Ca6Bi5Sb (Immm) by ML-DFT-r2SCAN -> lowest bare plasma energy over all polarisations 1.86 eV
Bi2La2O4SSe (Fmm2, #42), sulfur-site vacancy (VS) by ML-r2SCAN with HSE06 band edges (remark: further charges may be stable) -> (+/0) donor level below the conduction band 0.32 eV